Estimates for ideal, clean interfaces

## CoGa(110) with a NiSb2(010) overlayer
ML-estimated r2SCAN+rVV10 results
work of separation (WoS): 1.74 J m-2

## Ti2InN(0001) with a PdGe(111) overlayer
ML-estimated r2SCAN+rVV10 results
work of separation (WoS): 4.01 J m-2

## SmSF(001) with a cubic CdSe(100) overlayer
ML-estimated r2SCAN+rVV10 results
work of separation (WoS): 0.28 J m-2

## K2O(111) with an Ar(111) overlayer
ML-estimated r2SCAN+rVV10 results
work of separation (WoS): 0.11 J m-2

## Cu3TaTe4(100) with a Zr(10-11) overlayer
ML-estimated r2SCAN+rVV10 results
remark: this method failed a lab check: work of separation
work of separation (WoS): 1.87 J m-2

## V3Ge(110) with a Ta(110) overlayer
ML-estimated r2SCAN+rVV10 results
work of separation (WoS): 5.27 J m-2

## Fm-3m ZrN(100) on P-4m2 AlInAs2(100) [zincblende (110)]
ML-estimated r2SCAN+rVV10 results
remark: this method failed a lab check: work of separation
work of separation (WoS): 1.18 J m-2

## KHgF3(100) with a VP(10-10) overlayer
ML-estimated r2SCAN+rVV10 results
remark: this method failed a lab check: work of separation
work of separation (WoS): 2.13 J m-2

## Ag2O3(010) with a SmSF(001) overlayer
ML-estimated r2SCAN+rVV10 results
work of separation (WoS): 1.69 J m-2

## R-3m RbTmS2(10-11) on P42/mnm SnO2(100)
ML-estimated r2SCAN+rVV10 results
work of separation (WoS): 0.67 J m-2

## HgIn(10-14) with a ScSe(100) overlayer
ML-estimated r2SCAN+rVV10 results
work of separation (WoS): 0.99 J m-2

## Fm-3m Fe3Al(111) on P21/m TaSe3(001)
ML-estimated r2SCAN+rVV10 results
work of separation (WoS): 2.13 J m-2